Machine-learning estimates, not calculations

[surrogate r2SCAN+rVV10] rhombohedral RbSmO₂(10-14)/cubic ZnTe(110) stack: W_sep = 0.47 J m-2